Estimates from a network trained on simulations (not first-principles results):

Calculations on orthorhombic N2O3 in P212121 with ML-r²SCAN and r²SCAN+rVV10 yield a high-frequency relative permittivity of 2.7.
With ML-r²SCANh, we obtain for Zn8Ge4Si4P15N in P1 a high-frequency relative permittivity of 9.
Calculations on Li7TaO6 in Pna21 with ML-HSE06 yield a high-frequency relative permittivity of 3.0.
Calculations on tetragonal Ta2Nd2SrBa3O12 in P4/mmm with ML-HSE06 yield a high-frequency relative permittivity of 4.0.
Calculations on orthorhombic MgCsB3O6 in Pna21 with ML-r²SCAN yield a high-frequency relative permittivity of 2.4.
With ML-r²SCAN, we obtain for Li2In3SbO8 in Cmce a r2SCAN-calculated ε_inf of 3.7.
Calculations on Cs2BaLi2TiMnS6 in P1 with ML-r²SCAN and r²SCAN+rVV10 yield a high-frequency relative permittivity of 4.2.
With ML-r²SCAN, we obtain for triclinic Ga4Al4SiO14 in P-1 a high-frequency relative permittivity of 3.2.
Calculations on monoclinic GaCa3N3 in P21/c with ML-HSE06 yield a high-frequency relative permittivity of 5.3.
With ML-HSE06, we obtain for hexagonal MoY6O12 in P-62m a high-frequency relative permittivity of 4.2.
Calculations on Ca2GeSe4 in Pnma with ML-HSEsol yield a high-frequency relative permittivity of 4.9.
Calculations on triclinic Ag2AsSe3 in P-1 with ML-r²SCAN and r²SCAN+rVV10 yield a high-frequency relative permittivity of 10.
Calculations on orthorhombic GaYO3 in Imma with ML-r²SCAN yield a high-frequency relative permittivity of 4.3.
Calculations on orthorhombic SnTiTl4O6 in Pmn21 with ML-r²SCAN+U and PBEsol+U yield a high-frequency relative permittivity of 6.2.
With ML-HSE06, we obtain for monoclinic Cd(C4H4N2)(OCN) in P21 a high-frequency relative permittivity of 2.9.
Calculations on Tl2CdSnS4 in I-42m with ML-r²SCAN yield a r2SCAN-calculated ε_inf of 7.2.